Machine-learning estimates, not calculations

| crystal | space group | system | theory | remark | location of ε(+3/+2) above the valence band edge [eV] |
|---|---|---|---|---|---|
| HfO2 | Pca21 | substitutional Y on the Hf site in the first coordination shell of interstitial Hf | ML-estimated HSE06 | shallow levels aren't counted | 3.95 |